Estimated by a model fitted to DFT

With ML-estimated HSE06 hybrid DFT, we obtain for migration of the Cr interstitial in orthorhombic YF3 (charge state 0) a migration barrier of 0.82 eV. With estimated r2SCAN meta-GGA, we obtain for migration of the Cr interstitial in zinc-blende ZnTe (charge state +2) a migration barrier of 0.75 eV. With ML-HSE06 hybrid DFT, we obtain for Ti migration by the interstitial mechanism in BAs (F-43m) (zinc-blende, charge +3) a migration barrier of 2.66 eV. Calculations on migration of the Co interstitial in polar orthorhombic HfO2 (charge state +1) with estimated HSE06 hybrid DFT yield a migration barrier of 2.25 eV. Calculations on vanadium migration by the interstitial mechanism in GeO2 (P3121) (α-quartz, charge 0) with surrogate HSE06 hybrid DFT yield a migration barrier of 0.74 eV. With ML-estimated r2SCAN meta-GGA, we obtain for diffusion of the C_As-V_As complex in zinc-blende AlAs (charge state 0) a migration barrier of 2.6 eV. Calculations on diffusion of the Si_Zn-V_Zn complex in zinc-blende ZnS (charge state -2) with surrogate r2SCAN meta-GGA yield a migration barrier of 1.79 eV. With surrogate r2SCAN meta-GGA, we obtain for vanadium migration by the interstitial mechanism in SiGe (F-43m) (ordered zinc-blende, charge +1) a migration barrier of 1.08 eV. Calculations on migration of the Ta interstitial in cuprite Cu2O (charge state +5) with ML-predicted HSE06 hybrid DFT yield a migration barrier of 1.37 eV. Calculations on diffusion of the S_O-V_O complex in corundum Al2O3 (charge state -2) with surrogate r2SCAN meta-GGA yield a migration barrier of 5.25 eV. With surrogate HSE06 hybrid DFT, we obtain for migration of the Ti interstitial in diamond-cubic Ge (charge state 0) a migration barrier of 1.11 eV. With ML-estimated HSE06 hybrid DFT, we obtain for migration of the P interstitial in bulk 2H-MoS2 (charge state 0) a migration barrier of 0.88 eV. Calculations on Ru migration by the interstitial mechanism in ZnO (P63mc) (wurtzite, charge +1) with surrogate HSE06 hybrid DFT yield a migration barrier of 0.86 eV. Calculations on diffusion of the Mn_Si-V_Si complex in 4H-SiC (charge state 0) with ML-HSE06 hybrid DFT yield a migration barrier of 4.92 eV. Calculations on Cr migration by the interstitial mechanism in TiO2 (P42/mnm) (rutile, charge +6) with ML-HSE06 hybrid DFT yield a migration barrier of 0.93 eV. With ML-HSE06 hybrid DFT, we obtain for migration of the As interstitial in tetragonal SrTiO3 (charge state -1) a migration barrier of 1.13 eV. With ML-r2SCAN meta-GGA, we obtain for migration of the As interstitial in bulk 2H-WSe2 (charge state -1) a migration barrier of 1.12 eV. Calculations on diffusion of the Be_N-V_N complex in rock-salt TiN with ML-estimated r2SCAN meta-GGA yield a migration barrier of 3.7 eV. Calculations on migration of the Sc interstitial in rutile SnO2 (charge state +3) with ML-r2SCAN meta-GGA yield a migration barrier of 0.48 eV. With estimated r2SCAN meta-GGA, we obtain for Ge migration by the interstitial mechanism in In2O3 (Ia-3) (bixbyite, charge 0) a migration barrier of 1.06 eV. Calculations on diffusion of the Al_C-V_C complex in diamond-cubic C (charge state -1) with ML-estimated r2SCAN meta-GGA yield a migration barrier of 7.91 eV. Calculations on diffusion of the N_Te-V_Te complex in zinc-blende CdTe (charge state +1) with estimated r2SCAN meta-GGA yield a migration barrier of 1.45 eV. With estimated r2SCAN meta-GGA, we obtain for diffusion of the C_O-V_O complex in zircon-type HfSiO4 (charge state +2) a migration barrier of 2.29 eV. With ML-predicted HSE06 hybrid DFT, we obtain for diffusion of the Mg_Zr-V_Zr complex in tetragonal ZrO2 (charge state -6) a migration barrier of 2.67 eV.